Estimates, from a fitted model

# ML-estimated lattice part of the thermal conductivity [W/(m K)]; ML-estimated Debye temperature [K]
Ge0.99Hf0.005Ti0.015Te = 1.6 220
FeGa2Te = 2.5 240
Eu6Ho2Hg3Sb8 = 0.66 180
K2BaSnS4 = 0.9 210
GdNbSb = 4.7 240
Zr5As2Os2 = 5.0 300
VSb2Te = 2.9 210
TbAgS2 = 1.1 230
Ba5Ga2Sb6 = 0.78 190
ErCoSb = 3.5 270
Ba2Mg2P3 (C2/m, #12) = 2.1 310
Nb0.85Mn0.99Cd0.01Sb (F-43m, #216) = 4.7 320
CsNa5As2 = 0.65 220
LuSbPt0.48Mo0.52 = 3.0 240
Na8GeAs4 = 0.8 260
Sr0.96Ni0.59Os3.41Sb11.94 = 1.6 260